SrGeO3/PbTiO3 on LSAT(001); an ML model of a dielectric-dependent hybrid+SOC (remark: this method failed a lab check); CBO (PbTiO3 − SrGeO3): 1.17 eV
β-Al1.5In0.5O3/β-Al0.75In0.5Ga0.75O3 on β-AlIn0.5Ga0.5O3(010); an ML model of a dielectric-dependent hybrid+SOC (remark: this method failed a lab check); CBO (β-Al0.75In0.5Ga0.75O3 − β-Al1.5In0.5O3): -0.82 eV
YSc0.75In0.25O3/SrHfO3 heterostructure grown on KNbO3(001); an ML model of a dielectric-dependent hybrid+SOC (remark: this method failed a lab check); CBO (SrHfO3 − YSc0.75In0.25O3): -0.71 eV
KNbO3/PbTiO3 heterostructure grown on KTaO3(001); an ML model of a dielectric-dependent hybrid+SOC (remark: this method failed a lab check); CBO (PbTiO3 − KNbO3): 0.47 eV
NaTa0.5Sb0.5O3/K0.5Na0.5SbO3 heterostructure grown on Sr0.5Pb0.5Zr0.25Ge0.75O3(001); an ML model of a dielectric-dependent hybrid+SOC (remark: this method failed a lab check); CBO (K0.5Na0.5SbO3 − NaTa0.5Sb0.5O3): -2.99 eV
β-Al1.25In0.25Ga0.5O3/β-Al1.25In0.5Ga0.25O3 heterostructure grown on β-Ga2O3(010); an ML model of a dielectric-dependent hybrid+SOC (remark: this method failed a lab check); CBO (β-Al1.25In0.5Ga0.25O3 − β-Al1.25In0.25Ga0.5O3): -0.35 eV
β-(Al0.75Ga0.25)2O3/β-(Al0.625Ga0.375)2O3 heterostructure grown on β-Al0.5Lu0.25Ga1.25O3(−201); an ML model of a dielectric-dependent hybrid+SOC (remark: this method failed a lab check); CBO (β-Al1.25Ga0.75O3 − β-Al1.5Ga0.5O3): -0.18 eV
SrZr0.25Hf0.75O3/Sr0.5Ca0.5Zr0.5Ti0.5O3 heterostructure grown on SrTiO3(001); an ML model of a dielectric-dependent hybrid+SOC (remark: this method failed a lab check); CBO (Sr0.5Ca0.5Zr0.5Ti0.5O3 − SrZr0.25Hf0.75O3): -1.33 eV
β-Al0.25In0.25Ga1.5O3/β-(Al0.25Ga0.75)2O3 heterostructure grown on β-Al0.25Ga1.75O3(010); an ML model of a dielectric-dependent hybrid+SOC (remark: this method failed a lab check); CBO (β-Al0.5Ga1.5O3 − β-Al0.25In0.25Ga1.5O3): 0.51 eV
β-(Al0.375Ga0.625)2O3/β-(In0.125Ga0.875)2O3 heterostructure grown on β-Al0.75Ga1.25O3(001); an ML model of a dielectric-dependent hybrid+SOC (remark: this method failed a lab check); CBO (β-In0.25Ga1.75O3 − β-Al0.75Ga1.25O3): -0.89 eV
β-Ga2O3/β-Al0.75In0.5Ga0.75O3 heterostructure grown on β-Al0.75In0.25GaO3(001); an ML model of a dielectric-dependent hybrid+SOC (remark: this method failed a lab check); CBO (β-Al0.75In0.5Ga0.75O3 − β-Ga2O3): 0.06 eV
CaHfO3/LaAl0.25Sc0.75O3 heterostructure grown on SrTiO3(001); an ML model of a dielectric-dependent hybrid+SOC (remark: this method failed a lab check); CBO (LaAl0.25Sc0.75O3 − CaHfO3): 0.07 eV